Estimates from a network trained on simulations for real and hypothetical materials (not simulated directly)

With ML-r2SCAN+rVV10 with HSE06 band edges, we obtain for the L10 platinum manganese (001)/tetragonal barium molybdate (001) interface (remark: this method failed a lab check) a ΦBn of 0.86 eV.
With ML-r2SCAN, from the Fermi surface, we obtain for Ni2Sn (space group P63/mmc) a mean plasma frequency of 5.08 eV.
Calculations on silica with a Lu3Pt overlayer with ML-r2SCAN (remark: a learned potential made the glass) yield a work per unit area to separate the interface without relaxation of 2.98 J/m^2.
With ML-r2SCAN, we obtain for Cs2Ru3OF12 (space group R-3m, no. 166) an electron effective mass m* of 15.7 m0.
Calculations on silica with a crystalline Ti3MoN4 overlayer with ML-r2SCAN (remark: a learned potential made the glass) yield a work per unit area to separate the interface without relaxation of 0.78 J/m^2.
With ML-r2SCAN, we obtain for La3Mg3In8Ga7Pd9 (space group P-3m1, no. 164) a modulus of rigidity of 36.9 GPa.
Calculations on NaInP2O7 (space group P2_1/c, no. 14) with ML-r2SCAN yield a formation energy from the elements of -2.37 eV atom⁻¹.
With ML-PBEsol with spin–orbit coupling, we obtain for SrYGe2PdPt (space group F222, no. 22) a ρ(300 K) of 47 μΩ-cm.
Calculations on amorphous Ta65La30Si5 oxide with ML-r2SCAN (remark: a learned potential made the glass) yield a low-frequency dielectric constant of 19.0.
Calculations on Pb2CdWO6 (space group P2_1/c, no. 14) with ML-r2SCAN+rVV10 yield a formation energy from the elements of -1.77 eV atom⁻¹.
With ML-r2SCAN+rVV10, we obtain for amorphous Si–La–Zr–O–N (13.7 at.% Si, 12.3 at.% La, 11.1 at.% Zr, 52.2 at.% O and 10.7 at.% N) (remark: a learned potential made the glass) a density ρ of 4.89 g/cm3.
Calculations on amorphous Ti19.3B10.2Te5.6O65 with ML-r2SCAN with HSE06's shift (remark: a learned potential made the glass; this method failed a lab check) yield an estimated Tauc gap energy ET of 3.89 eV.
With ML-r2SCAN+rVV10 with HSE06 band edges, we obtain for WSSe monolayer (S side down) on a graphite electrode (remark: this method failed a lab check) a ΦBn of 0.49 eV.
With ML-r2SCAN+rVV10 with HSE06 band edges, we obtain for the monoclinic Pt6Si5 (001)/trigonal CaCd2P2 (0001) interface (remark: this method failed a lab check) a ΦBn of 0.87 eV.
With ML-r2SCAN, we obtain for the Ba2ZnGe2O7 (001) surface (space group C2/c, no. 15) (from the bulk band edges) an ionisation energy of 6.34 eV.
Calculations on amorphous SiO2/HfO2 with an oxide layer of 50% Ba and 50% Pa with ML-r2SCAN (remark: a learned potential made the glass; this method failed a lab check; the HfO2 is largely crystalline) yield a threshold voltage shift of -0.688 V.